Estimated by a model fitted to DFT

Compound & Functional & Remark & Work of separation [J/m²] \\
\hline
erbium(0001)/nickel nitride (11-21) interface & surrogate r²SCAN+rVV10 & - & 4.3 \\
niobium monoboride (001)/NiMnSb(100) interface & surrogate r²SCAN+rVV10 & - & 4.04 \\
chromium aluminum carbide (0001)/BaAgSb(10-10) interface & surrogate r²SCAN+rVV10 & this method failed a lab check: work of separation & 1.61 \\
thallium(10-10)/Nb$_3$B$_2$(110) interface & surrogate r²SCAN+rVV10 & - & 2.34 \\
AuSn$_4$(010)/lithium cobalt oxide (10-14) interface & surrogate r²SCAN+rVV10 & this method failed a lab check: work of separation & 0.88 \\
trinickel silicide (100)/BST50(110) [perovskite (100)] interface & surrogate r²SCAN+rVV10 & this method failed a lab check: work of separation & 2.47 \\
I4/mmm MoSi2(110) on P6/mmm FeSn(0001) & surrogate r²SCAN+rVV10 & - & 3.87 \\
nickel diantimonide (101)/vanadium nitride (100) interface & surrogate r²SCAN+rVV10 & - & 1.13 \\
Pt$_3$Ge$_2$(001)/nickel antimonide (10-11) interface & surrogate r²SCAN+rVV10 & - & 2.04 \\
palladium(110)/Zr$_5$Ge$_3$(10-10) interface & surrogate r²SCAN+rVV10 & - & 4.86 \\
dimolybdenum boride (101)/ditantalum boride (211) interface & surrogate r²SCAN+rVV10 & - & 5.85 \\
film of aluminum(001) on rock salt-structured vanadium nitride (110) & surrogate r²SCAN+rVV10 & this method has passed no lab check, and failed one on pairs that react & 2.7 \\
Pm-3m SrTiO3(110) on Pbca PdSe2(001) & surrogate r²SCAN+rVV10 & - & 0.48 \\
PtAl(100)/Ta$_2$Se$_3$(10-1) interface & surrogate r²SCAN+rVV10 & - & 0.92 \\
platinum(100)/Co$_2$FeGa(111) interface & surrogate r²SCAN+rVV10 & - & 4.92 \\
praseodymium oxychloride (001)/beryllium oxide (11-20) interface & surrogate r²SCAN+rVV10 & - & 0.31 \\